Within ML-r2SCAN with HSE06's shift, Al<sub>2</sub>O<sub>3</sub>-Y<sub>2</sub>O<sub>3</sub>-HfO<sub>2</sub>-TiO<sub>2</sub> glass (molar ratio 39.2:14.6:26.2:20) (remark: a learned potential made the glass; this method failed a lab check) is found to have an estimated Tauc gap of 4.47 eV.

SiO<sub>2</sub>-Y<sub>2</sub>O<sub>3</sub> glass (molar ratio 79.5:20.5) was studied in ML-r2SCAN with HSE06's shift (remark: a learned potential made the glass; this method failed a lab check), where its estimated Tauc gap equals 6.52 eV.